Properties predicted by machine learning (not simulated directly)

crystal & symmetry & system & method & remark & result \\
\hline
Y4Ti3Al8Cu2Pd & Pmm2 & - & ML-r2SCAN & - & plasma frequency 2.3 eV \\
Ni6H7 & R-3 & - & ML-r2SCAN & - & modulus of rigidity (G) 57 GPa \\
Hg0.1875Zn0.8125Se/GaAs on GaAs(110) & - & - & ML-HSE06 + spin-orbit coupling & this method failed a lab check & conduction-band edge of GaAs above that of Hg$_{0.1875}$Zn$_{0.8125}$Se 0.3 eV \\
In$_3$ScN$_4$ & #186 & - & ML-r2SCANh & - & static dielectric constant κ 11 \\
W$_2$CdTlO$_8$ & #12 & - & ML-r2SCAN & - & electron band mass 6 m_e \\
NiZnGe & #62 & - & ML-r2SCAN & - & average linear thermal expansion coefficient at 300 K 16 ppm/K \\
MoP2O7 & C2 & Mo migration by the vacancy mechanism, charge: 2, path: the easiest & ML-HSE06 on a learned potential's paths & - & migration energy barrier 2.2 eV \\
BiMgO(PO4) & P21/c & (101) surface & ML-r2SCAN & - & IP 6.6 eV \\
Sb$_{0.04}$P$_{0.09}$Te$_{0.87}$ glass & - & - & ML-r2SCAN+rVV10 & a learned potential made the glass & energy of formation 0.1 eV per atom \\
AlTmO$_3$ & #167 & - & ML-HSE06 & without LO-TO splitting & top zone-centre optical mode 773 1/cm \\
tellurium trioxide & #167 & F atom occupying an O lattice site & ML-HSE06 & further charges may be stable & trap level E$_t$ − E$_v$ (+/0) 2.9 eV \\
GaAs0.9375P0.0625/Al0.5Ga0.5P0.25Sb0.75 on GaAs(001) & - & - & ML-HSE06 + spin-orbit coupling & this method failed a lab check & conduction-band edge of Al$_{0.5}$Ga$_{0.5}$P$_{0.25}$Sb$_{0.75}$ above that of GaAs$_{0.9375}$P$_{0.0625}$ 0.1 eV \\
Ni$_2$Co$_7$Hf$_3$(10$\bar{1}$4) slab & #166 & - & ML-r2SCAN & - & surface energy γ 2.6 J m⁻² \\
junction between In$_{0.5}$Al$_{0.125}$Ga$_{0.375}$As and In$_{0.375}$Al$_{0.3125}$Ga$_{0.3125}$P grown on In$_{0.8125}$Ga$_{0.1875}$P(001) & - & - & ML-HSE06 + spin-orbit coupling & this method failed a lab check & valence-band edge of In$_{0.5}$Al$_{0.125}$Ga$_{0.375}$As above that of In$_{0.375}$Al$_{0.3125}$Ga$_{0.3125}$P 0.4 eV \\
SiAlO$_x$N$_y$ glass (Si:Al = 88:12, O:N = 45:55) & - & - & ML-r2SCAN+rVV10 & a learned potential made the glass & elastic modulus 179 GPa \\
FeMnN$_2$ & #123 & - & ML-r2SCAN, quasi-harmonic to first order & - & mean linear thermal expansion coefficient at 300 K from r2SCAN 9 ppm/K \\